# Properties predicted by machine learning for materials that may not exist

Crystal, Method, Remark, Static dielectric constant
non-crystalline 63.9SiO2-27.2B2O3-8.8Al2O3 (mol%), ML-r2SCAN meta-GGA, a learned potential made the glass, 3.9
non-crystalline 58SnO2-26ZnO-16WO3 (mol%), ML-r2SCAN meta-GGA, a learned potential made the glass, 15
amorphous Ta52Si42Hf6 oxide, ML-r2SCAN meta-GGA, a learned potential made the glass, 10
non-crystalline 40.8Nb2O5-32.4TiO2-26.8ZnO (mol%), ML-r2SCAN meta-GGA, a learned potential made the glass, 24
non-crystalline Sb53S47, ML-r2SCAN meta-GGA, a learned potential made the glass, 25
non-crystalline 62Ta2O5-20Nb2O5-18In2O3 (mol%), ML-r2SCAN meta-GGA, a learned potential made the glass, 19
non-crystalline Ge35In15S22Te28, ML-r2SCAN meta-GGA, a learned potential made the glass, 28
non-crystalline B42H37Ta21 (density 1.960 g/cm³), ML-r2SCAN meta-GGA, a learned potential made the glass, 14